Surrogate-model predictions (not first-principles results)

monoclinic Rb<sub>3</sub>Ba<sub>2</sub>Ca<sub>2</sub>Te<sub>8</sub>Au<sub>3</sub> (space group C2/m); ML-r2SCAN+rVV10 shifted to the HSE06 gap; static electronic birefringence: 0.28
monoclinic Sr<sub>2</sub>Mn<sub>2</sub>AsO<sub>3</sub>F<sub>7</sub> (space group P2<sub>1</sub>/c); ML-r2SCAN+U shifted to the HSE06 gap; static electronic birefringence: 0.0198
trigonal Rb<sub>3</sub>Y(BO<sub>3</sub>)<sub>2</sub> (space group P-3m1); ML-r2SCAN shifted to the HSE06 gap; static electronic birefringence: 0.039
monoclinic AcPuN<sub>2</sub>I (space group P2<sub>1</sub>/m); ML-r2SCAN+rVV10 shifted to the HSE06 gap; static electronic birefringence: 0.31